According to ML-r2SCAN, Cu2As2O7 (C2/c) has a gap to the next-higher conduction band in the same spin channel of 0.0 eV. According to ML-r²SCAN+U, the barium manganese fluoride Ba2MnF7 (C2/c) has a gap to the next-higher conduction band in the same spin channel of 0.0 eV. According to ML-r²SCAN+U, ZnB4VO8 (R3m) has a gap to the next-higher conduction band in the same spin channel of 0.8 eV. According to ML-r²SCAN+U, Sr6Co3RhO12 (P-1) has a gap to the next-higher conduction band in the same spin channel of 0.0 eV. According to ML-r²SCAN+U, Ba2FeCrO5 (Cm) has a gap to the next-higher conduction band in the same spin channel of 0.1 eV. According to ML-r²SCAN+rVV10, USe2I2 (C2/m) has a gap to the next-higher conduction band in the same spin channel of 0.0 eV. At the ML-r²SCAN+U level, ZnVO(PO4) (C2/c) shows a gap to the next-higher conduction band in the same spin channel of 0.2 eV. According to ML-r²SCAN+U+rVV10, Fr2ZnMnBr6 (Cm) has a gap to the next-higher conduction band in the same spin channel of 0.7 eV.